Machine-learning estimates, not calculations

{"compound": "monoclinic HfO2", "space_group": "P21/c", "system": "interstitial Be next to interstitial Cr", "method": "ML-predicted HSE06", "remark": "shallow levels aren't counted", "+5/+4 ionization level above the VBM [eV]": 1.71}
{"compound": "θ-Al2O3", "system": "Cd_Al-V_Al pair, q = -4", "method": "surrogate HSE06", "kinetic barrier to long-range diffusion [eV]": 2.43}
{"compound": "beta-SiC", "system": "extra F atom between lattice sites next to an empty Si lattice site", "method": "ML-estimated HSE06", "remark": "shallow levels aren't counted", "E(0/-1) − E_VBM [eV]": 1.74}
{"compound": "silicon", "system": "Mn_i-Si_i pair", "method": "ML-predicted HSE06", "binding energy for Mn_i(+1) + Si_i(0) → Mn_i–Si_i(+1) [eV]": 2.3}
{"compound": "wurtzite GaN", "system": "Re_Ga with a neighbouring V_Ga with charge -4", "method": "ML-predicted HSE06", "migration barrier [eV]": 2.38}
{"compound": "m-ZrO2", "system": "Fe atom occupying a Zr site paired with Si substituting for Zr", "method": "surrogate HSE06", "remark": "shallow levels aren't counted", "+1/0 thermodynamic level (from VBM) [eV]": 0.95}
{"compound": "wurtzite AlN", "system": "Zn at a site normally held by Al next to the Ag_Al substitutional defect", "method": "ML-estimated HSE06", "remark": "shallow levels aren't counted", "+1/0 charge-state transition energy above the VBM [eV]": 0.31}
{"compound": "alpha-SnO", "space_group": "P4/nmm", "system": "vacancy on the Sn site beside Si on the Sn site", "method": "ML-predicted HSE06", "Fermi-level-dependent binding energy at mid-gap [eV]": 0.19}
{"compound": "wurtzite ZnO", "space_group": "P63mc", "system": "Be_Zn-Mg_Zn pair", "method": "ML-estimated HSE06", "remark": "shallow levels aren't counted", "transition level above valence band (+1/0) [eV]": 0.13}
{"compound": "α-quartz SiO2", "space_group": "P3221", "system": "nearest-neighbor pair of a F atom at an interstitial site and substitutional I on the O sublattice", "method": "ML-HSE06", "remark": "shallow levels aren't counted", "transition level above valence band (0/-1) [eV]": 7.24}
{"compound": "anatase TiO2", "system": "Fe_Ti-Ga_Ti complex", "method": "ML-HSE06", "binding energy for E_F pinned at the conduction band's bottom [eV]": -0.13}
{"compound": "bixbyite In2O3", "space_group": "Ia-3", "system": "first-neighbour pair formed by an interstitial Cr atom and the Hf-on-In substitution", "method": "ML-HSE06", "binding energy (positive if they attract) (Hf_In(+1) + Cr_i(+2) → Hf_In–Cr_i(+3)) [eV]": -0.71}
{"compound": "beta-Ga2O3", "space_group": "C2/m", "system": "As_Ga-Li_i pair", "method": "ML-predicted HSE06", "neutral complex dissociation energy [eV]": 0.19}
{"compound": "rutile GeO2", "system": "B on Ge's site next to Ga on Ge's site", "method": "ML-estimated HSE06", "complex binding energy with E_F at the conduction band's bottom [eV]": -0.27}
{"compound": "C", "space_group": "Fd-3m", "system": "Cu on C moving with a neighbouring V_C, q = 0, diamond-cubic", "method": "ML-r2SCAN", "long-range migration barrier [eV]": 6.96}
{"compound": "ZB GaAs", "system": "1NN complex of Si on the Ga sublattice with substitutional Zr on the Ga site", "method": "surrogate HSE06", "remark": "shallow levels aren't counted", "thermodynamic +2/0 level above the valence band [eV]": 1.33}
{"compound": "NiSi2", "system": "Mn on Si moving with a neighbouring V_Si, fluorite-type", "method": "ML-r2SCAN", "migration barrier [eV]": 1.76}